Rough figures, taken from calculations and perturbed at random.

The short answer is that the approximate r2SCAN+rVV10 with HSE06 band edges VBM of CoO relative to Cu2CdGeTe4 for Fm-3m CoO(100) on I-42m Cu2CdGeTe4(001) is about -1.11 eV.
With the approximate r2SCAN+rVV10 with HSE06 band edges functional, the VBM of DyCl3 relative to AlNbO4 for the Cmcm DyCl3(001)/C2/m AlNbO4(001) interface (remark: 4f levels left out) works out to -0.8 eV.
The predicted VBM of InGaN2 relative to MgB7 for the Pmc21 InGaN2(100) [wurtzite (11-20)]/Imma MgB7(001) interface, using approximate r2SCAN+rVV10 with HSE06 band edges, is -1.3 eV.
The approximate r2SCAN+rVV10 with HSE06 band edges result for the VBM of Ge2Sb2Te5 relative to Ga2O3 of the P-3m1 Ge2Sb2Te5(0001)/R-3c Ga2O3(0001) interface is 1.84 eV.
Evaluating the VBM of CsAuCl3 relative to SiO2 for the I4/mmm CsAuCl3(001)/P41212 SiO2(001) interface with approximate r2SCAN+rVV10 with HSE06 band edges gives 4.4 eV.
If you need the VBM of BeSiN2 relative to NbO2 for Pna21 BeSiN2(100) on I41/a NbO2(100), approximate r2SCAN+rVV10 with HSE06 band edges gives about -2.0 eV.
We consider the Pnma LaYO3(001)/F-43m HoNiSb(110) interface (remark: 4f levels left out), for which the approximate r2SCAN+rVV10 with HSE06 band edges VBM of LaYO3 relative to HoNiSb is -3.83 eV.
This section concerns the R-3m KLuS2(10-14)/I4mm Pb2ZrTiO6(110) [perovskite (100)] interface, whose VBM of KLuS2 relative to Pb2ZrTiO6 in approximate r2SCAN+rVV10 with HSE06 band edges is about 1.09 eV.
The VBM of WSe2 relative to MgF2 that approximate r2SCAN+rVV10 with HSE06 band edges assigns to the P63/mmc WSe2(0001)/P42/mnm MgF2(101) interface is about 5.6 eV.
